| Crystal | Method | Remark | Work of interfacial separation [J/m²] |
|---|---|---|---|
| tetragonal NbRu(111) on cubic BaF2(110), fit 3 | ML-r2SCAN+rVV10 | this method failed a lab check | 1.10 |
| orthorhombic BiTi8O7(010) on trigonal TiTe2(0001) | ML-r2SCAN+rVV10 | this method failed a lab check | 0.92 |
| orthorhombic W2C(010) on rhombohedral Ti8C5(0001) | ML-r2SCAN+rVV10 | this method failed a lab check | 5.57 |
| P-3m1 MgBr2(0001) on Fm-3m ZrO2(111) | ML-r2SCAN+rVV10 | this method failed a lab check | 0.26 |
| hexagonal YCu5(10-10) on tetragonal AlGaAs2(001) [zincblende (100)] | ML-r2SCAN+rVV10 | this method failed a lab check | 1.95 |
| Fm-3m K2O(110) on Pm-3m K3OI(110), fit 2 | ML-r2SCAN+rVV10 | this method failed a lab check | 0.55 |
| cubic FeRh(110) on cubic Mo(110) | ML-r2SCAN+rVV10 | this method failed a lab check | 5.09 |
| Cmmm Nb5B6(010) on F-43m ErNiSb(110) | ML-r2SCAN+rVV10 | this method failed a lab check | 3.07 |
| trigonal Ta2N(11-2-1) on orthorhombic Sr2In2O5(100), fit 2 | ML-r2SCAN+rVV10 | this method failed a lab check | 3.48 |
| tetragonal Ta5Ge3(110) on orthorhombic Gd3NbO7(010) | ML-r2SCAN+rVV10 | this method failed a lab check | 1.79 |
| cubic LaZn(110) on tetragonal CrO2(100) | ML-r2SCAN+rVV10 | this method failed a lab check | 4.01 |
| cubic SiC2N4(100) on trigonal La2O3(0001) | ML-r2SCAN+rVV10 | this method failed a lab check | 1.50 |